Calculated results with some random noise added

polar orthorhombic HfO2 (Pca21, No. 29), Br_i diffusion, charge state -1 by approximate HSE06 (remark: In r2SCAN a form with the displaced host atom further from the guest, or the host further rearranged, lies up to 0.3 eV below the lowest compact form) -> migration energy along [0 0 1] 1.16 eV
diamond-cubic Ge (Fd-3m, No. 227), K_i diffusion, charge state +1 by approximate r²SCAN -> migration barrier for 3D percolation 1.77 eV
bulk 2H-WSe2 (P63/mmc, No. 194), Ga_i diffusion, charge state +1 by approximate r²SCAN (remark: r2SCAN's barrier changed by -0.13 eV from the smaller supercell to the larger, so it may not be converged in the cell's size) -> migration barrier within the (0 0 1) plane 1.92 eV
GaAs (F-43m), Sb migration by the interstitial mechanism, zinc-blende, charge +1 by approximate r²SCAN -> migration barrier for 3D percolation 0.97 eV
Cu2O (Pn-3m), K migration by the interstitial mechanism, cuprite, charge +1 by approximate HSE06 -> migration barrier for 3D percolation 0.15 eV
orthorhombic NiSi (Pnma, No. 62), nickel-vacancy-assisted migration of nickel-site niobium by approximate r²SCAN -> migration energy along [0 1 0] 1.7 eV
WS2 (P63/mmc), Se migration by the vacancy mechanism, bulk 2H, on S's site, paired with a vacancy of S, charge 0 by approximate HSE06 (remark: At the highest saddle the closed shell isn't the lowest electronic state; If the spin changes on the way, to 2 unpaired electrons, the barrier in r2SCAN could be as low as 3.18 eV; If the spin changes on the way, to 2 unpaired electrons, the barrier in HSE06 could be as low as 3.23 eV) -> migration barrier within the (0 0 1) plane 3.61 eV
zinc-blende ZnTe (F-43m, No. 216), Li_i diffusion, charge state +1 by approximate HSE06 -> migration barrier for 3D percolation 1.1 eV